Estimates for ideal, clean interfaces

{"formula": "nickel monosilicide (001) [Pnma]/dihafnium sulfide (0001) [P63/mmc]", "xc": "surrogate r2SCAN+rVV10", "ideal work of separation [J/m²]": 4.6}
{"formula": "lithium peroxide (10-12) [P63/mmc]/gallium selenide (0001) [P63/mmc]", "xc": "surrogate r2SCAN+rVV10", "ideal work of separation [J/m²]": 0.3}
{"formula": "Pnnm Pd2B(010) on Pnma SrNbO3(100)", "xc": "surrogate r2SCAN+rVV10", "ideal work of separation [J/m²]": 2.2}
{"formula": "silver(110) [Fm-3m]/SrGa4(103) [I4/mmm]", "xc": "surrogate r2SCAN+rVV10", "ideal work of separation [J/m²]": 1.7}
{"formula": "yttrium disilicide (001) [I41/amd]/NbIr3(100) [Pm-3m]", "xc": "surrogate r2SCAN+rVV10", "ideal work of separation [J/m²]": 6.5}
{"formula": "Ce(111) on SiO2(110) (rutile structure)", "xc": "surrogate r2SCAN+rVV10", "remark": "this method failed a lab check: a work of adhesion's change between two substrates", "ideal work of separation [J/m²]": 1.9}
{"formula": "SrTl(100) [Pm-3m]/copper aluminum oxide (01-12) [R-3m]", "xc": "surrogate r2SCAN+rVV10", "remark": "this method failed a lab check: work of separation", "ideal work of separation [J/m²]": 1.1}
{"formula": "vanadium diboride (10-11) [P6/mmm]/Pt2Si3(10-10) [P63/mmc]", "xc": "surrogate r2SCAN+rVV10", "ideal work of separation [J/m²]": 2.3}
{"formula": "SrGa4(103) [I4/mmm]/Ti5Se4(110) [I4/m]", "xc": "surrogate r2SCAN+rVV10", "ideal work of separation [J/m²]": 0.9}
{"formula": "Sc5Si3(10-10) [P63/mcm]/copper(111) [Fm-3m]", "xc": "surrogate r2SCAN+rVV10", "ideal work of separation [J/m²]": 3.1}
{"formula": "YGe(010) [Cmcm]/tantalum disulfide (0001) [P63/mmc]", "xc": "surrogate r2SCAN+rVV10", "ideal work of separation [J/m²]": 2.3}
{"formula": "BaAg2(011) [Imma]/tungsten diboride (0001) [P63/mmc]", "xc": "surrogate r2SCAN+rVV10", "ideal work of separation [J/m²]": 2.1}
{"formula": "P63/mmc ScTe(10-10) on Fm-3m Ac(111)", "xc": "surrogate r2SCAN+rVV10", "ideal work of separation [J/m²]": 1}
{"formula": "F-43m GaAs(110) on P-3m1 La2O3(01-11)", "xc": "surrogate r2SCAN+rVV10", "ideal work of separation [J/m²]": 0.6}
{"formula": "aluminum(100) [Fm-3m]/CuAu3(100) [Pm-3m]", "xc": "surrogate r2SCAN+rVV10", "ideal work of separation [J/m²]": 3.5}
{"formula": "tungsten(110) [Im-3m]/tungsten disilicide (101) [I4/mmm]", "xc": "surrogate r2SCAN+rVV10", "ideal work of separation [J/m²]": 4.6}
{"formula": "Pt2Ge3(201) [Pnma]/beryllium(10-10) [P63/mmc]", "xc": "surrogate r2SCAN+rVV10", "ideal work of separation [J/m²]": 2.6}
{"formula": "Pnma LaYO3(100) on P-3m1 Pr2O2S(0001)", "xc": "surrogate r2SCAN+rVV10", "ideal work of separation [J/m²]": 1.4}
{"formula": "silica(001) [I-42d]/Ca4Sb2O(001) [I4/mmm]", "xc": "surrogate r2SCAN+rVV10", "ideal work of separation [J/m²]": 2.1}
{"formula": "beryllium(10-10) [P63/mmc]/tungsten diselenide (0001) [P63/mmc]", "xc": "surrogate r2SCAN+rVV10", "remark": "this method failed a lab check: work of separation", "ideal work of separation [J/m²]": 0.4}
{"formula": "LaCu2(10-11) [P6/mmm]/BaAgP(11-20) [P63/mmc]", "xc": "surrogate r2SCAN+rVV10", "remark": "this method failed a lab check: work of separation", "ideal work of separation [J/m²]": 1.5}
{"formula": "TiIr3(110) [Pm-3m]/yttrium disilicide (10-11) [P6/mmm]", "xc": "surrogate r2SCAN+rVV10", "ideal work of separation [J/m²]": 4.7}
{"formula": "niobium phosphide (001) [I41md]/Ba3TiS5(001) [I4/mcm]", "xc": "surrogate r2SCAN+rVV10", "remark": "this method failed a lab check: work of separation", "ideal work of separation [J/m²]": 1.2}
{"formula": "Fd-3m HfMo2(110) on Pnnm CaCl2(110)", "xc": "surrogate r2SCAN+rVV10", "remark": "this method failed a lab check: work of separation", "ideal work of separation [J/m²]": 0.8}
{"formula": "Ag2ZnSiO4(010) [Pc]/InGaN2(010) [Pmc21] [wurtzite (10-10)]", "xc": "surrogate r2SCAN+rVV10", "ideal work of separation [J/m²]": 2.4}
{"formula": "I4/mcm Nb5Ge3(110) on R-3m Sr3P2O8(01-12)", "xc": "surrogate r2SCAN+rVV10", "remark": "this method failed a lab check: work of separation", "ideal work of separation [J/m²]": 1.6}
{"formula": "Pm-3m PrMg(111) on F-43m SiC(111)A", "xc": "surrogate r2SCAN+rVV10", "remark": "this method failed a lab check: work of separation", "ideal work of separation [J/m²]": 3.8}
{"formula": "Bi4Se3(0001) [R-3m]/Zr3GeO8(001) [I-42m]", "xc": "surrogate r2SCAN+rVV10", "remark": "this method failed a lab check: work of separation", "ideal work of separation [J/m²]": 0.4}
{"formula": "YCuO2(11-20) [P63/mmc]/cesium hexafluorogermanate (111) [Fm-3m]", "xc": "surrogate r2SCAN+rVV10", "ideal work of separation [J/m²]": 0.5}
{"formula": "Pm-3m Ni3Si(111) on R-3 NiTiO3(0001)", "xc": "surrogate r2SCAN+rVV10", "remark": "this method failed a lab check: work of separation", "ideal work of separation [J/m²]": 1.3}
{"formula": "trivanadium silicide (110) [Pm-3n]/BaNbO3(110) [Pm-3m]", "xc": "surrogate r2SCAN+rVV10", "ideal work of separation [J/m²]": 2.7}
{"formula": "Ca(111) on LiTaO3(10−10) (lithium niobate structure)", "xc": "surrogate r2SCAN+rVV10", "remark": "this method failed a lab check: a work of adhesion's change between two substrates", "ideal work of separation [J/m²]": 1.5}